| compound | space group | functional | mean lattice thermal conductivity with one isotope of each element at 300 K by the Boltzmann equation in r2SCAN [W/(m K)] |
|---|---|---|---|
| SrZnBr4 | I4_1/a | ML-r2SCAN | 0.83 |